ZnIr2B2 in No. 139, (105) surface
functional: ML-r2SCAN meta-GGA
work function: 4.9 eV